Task: estimate the ML-r2SCAN+rVV10 with HSE06 band edges result for P4/nmm PrOBr(001) on Pnma YScO3(001) (remark: 4f levels left out).
Answer: valence band offset of the film with respect to the substrate -1.30 eV

Task: estimate the ML-HSE06 result for the (010) surface plane of Sr2OsMoO6 (P21/c) (from the bulk band edges).
Answer: ionization energy 4.75 eV

Q: What does ML-r2SCAN+rVV10 give for the hexagonal gallium nitride (11-20)/cubic scandium arsenide (100) interface, lattice match 2 (remark: this method failed a lab check)?
A: The separation work is 1.39 J/m².

Task: estimate the ML-r²SCAN result for Ru2NbGe (I4/mmm).
Answer: formation energy -0.36 eV atom⁻¹

Q: What does ML-r2SCAN+rVV10 with HSE06 band edges give for monolayer MoSe2 on ZrSiS (remark: this method failed a lab check)?
A: The electron Schottky barrier is 1.06 eV.

Q: What does ML-r2SCAN+rVV10 give for Ba3LaYS6 (R-3c)?
A: The shear modulus is 29.4 GPa.

Task: estimate the ML-r2SCAN+rVV10 result for Fm-3m YSb(100) on F-43m InP(100) (remark: this method failed a lab check).
Answer: separation work 1.13 J/m²

Q: What does ML-r²SCAN give for the (001) surface plane of Ba2BeS3 (Pnma)?
A: The surface energy γ is 0.46 J/m².